# Learned estimates of DFT results for possibly hypothetical materials (not simulated directly)

SrAgThTe3 (P21/m) by ML-r2SCAN+rVV10 -> plasma frequency 1.5 eV
Zr4Ta3 (P6/mmm) by ML-DFT (r2SCAN) -> plasma frequency 3.6 eV
orthorhombic AlCNi (No. 31) by ML-DFT (r2SCAN) -> plasma frequency 3.7 eV
La4CuGa (P21/m) by ML-DFT (r2SCAN) -> plasma frequency 2.2 eV
trigonal Ca<sub>2</sub>La<sub>9</sub>Li<sub>3</sub>Tl<sub>3</sub>Y<sub>6</sub> (No. 156) by ML-DFT (r2SCAN) -> plasma frequency 1.4 eV
tetragonal AlCu<sub>2</sub>GaLa (No. 119) by ML-DFT (r2SCAN) -> plasma frequency 5.2 eV
monoclinic Al<sub>4</sub>Eu<sub>7</sub>Sn<sub>9</sub> (No. 12) by ML-DFT (r2SCAN) -> plasma frequency 1.6 eV
monoclinic Ni<sub>5</sub>Si<sub>2</sub> (No. 15) by ML-DFT (r2SCAN) -> plasma energy in r2SCAN 3.5 eV